{"formula": "Ba2CaMgSc2F14", "sg": "C2/c", "xc": "ML-r2SCAN", "shear modulus [GPa]": 33.0}